| formula | space group | system | theory | result |
|---|---|---|---|---|
| intermetallic MgFeLi₂ | #123 | (111) surface plane | ML-r2SCAN meta-GGA | surface formation energy 0.8 J/m^2 |
| Ca₂TiSe₄ (calcium titanium selenide) | #12 | (001) surface plane, from the bulk band edges | ML-r2SCAN meta-GGA | ionization potential 5.3 eV |
| Ti(0001)–Sc₂O₃(110) (bixbyite type) interface | - | - | ML-r²SCAN+rVV10 with HSE06 band edges | E_c − E_F at the interface 1.1 eV |
| Sr₂Ca₂YBi₃O₁₁ | #173 | - | ML-r2SCAN meta-GGA | average linear thermal expansion coefficient at 300 K 9 ppm/K |